Properties predicted by machine learning for known or invented materials.

1. AlScUO6 (P-31c): ML-r²SCAN effective hole mass 2.20 m_0
2. Mg5TeSe2S2 (I-4m2), neutral S vacancy, S-rich: ML-r²SCAN+rVV10 formation enthalpy 4.91 eV
3. GdAl(BO3)2 (Ibam): ML-r²SCAN, quasi-harmonic to first order direction-averaged linear expansion coefficient α_L(300 K) computed with the r2SCAN functional 4.3 ppm/K
4. RuIr2O7 (P21212), ruthenium–iridium anti-site defect pair, charge: 0: ML-r²SCAN defect formation energy E_form of a closely spaced antisite pair -0.02 eV